Se64Ge22Ti14 glass
functional: ML-r²SCAN+rVV10
remark: a learned potential made the glass
formation energy E_f: -0.44 eV per atom

SnO2-HfO2-In2O3 glass (26.9 mol% HfO2 and 3.6 mol% In2O3, balance SnO2)
functional: ML-r²SCAN+rVV10
remark: a learned potential made the glass
formation energy E_f: -2.25 eV per atom

ZnO-Ta2O5-In2O3 glass (23.3 mol% Ta2O5 and 10 mol% In2O3, balance ZnO)
functional: ML-r²SCAN+rVV10
remark: a learned potential made the glass
formation energy E_f: -2.31 eV per atom

BaO-doped SiO2 glass (7 mol% BaO)
functional: ML-r²SCAN+rVV10
remark: a learned potential made the glass
formation energy E_f: -3.01 eV per atom

Ge63S30Ga7 glass
functional: ML-r²SCAN+rVV10
remark: a learned potential made the glass
formation energy E_f: -0.08 eV per atom

amorphous Zr40Ti38Co22 oxide
functional: ML-r²SCAN+rVV10
remark: a learned potential made the glass
formation energy E_f: -3.22 eV per atom

TiO2-Ta2O5-ZnO-ZrO2 glass (22 mol% Ta2O5, 9.8 mol% ZnO and 8.5 mol% ZrO2, balance TiO2)
functional: ML-r²SCAN+rVV10
remark: a learned potential made the glass
formation energy E_f: -3.12 eV per atom

amorphous Zr56Hf24Ni20 oxide
functional: ML-r²SCAN+rVV10
remark: a learned potential made the glass
formation energy E_f: -3.44 eV per atom

Se37Si26Te22Ge15 glass
functional: ML-r²SCAN+rVV10
remark: a learned potential made the glass
formation energy E_f: -0.17 eV per atom

Se46Zr38S16 glass
functional: ML-r²SCAN+rVV10
remark: a learned potential made the glass
formation energy E_f: -1.40 eV per atom

amorphous Hf45Mg41Si14 oxide
functional: ML-r²SCAN+rVV10
remark: a learned potential made the glass
formation energy E_f: -3.36 eV per atom

Se43Sb38As19 glass
functional: ML-r²SCAN+rVV10
remark: a learned potential made the glass
formation energy E_f: -0.08 eV per atom

Y73S22Si5 glass
functional: ML-r²SCAN+rVV10
remark: a learned potential made the glass
formation energy E_f: -0.89 eV per atom

amorphous P64S36 oxide
functional: ML-r²SCAN+rVV10
remark: a learned potential made the glass
formation energy E_f: -2.02 eV per atom

ZrO2-GeO2 glass (35 mol% GeO2, balance ZrO2)
functional: ML-r²SCAN+rVV10
remark: a learned potential made the glass
formation energy E_f: -2.98 eV per atom

amorphous C50Si31Br19 at 2.582 g/cm³
functional: ML-r²SCAN+rVV10
remark: a learned potential made the glass
formation energy E_f: 0.14 eV per atom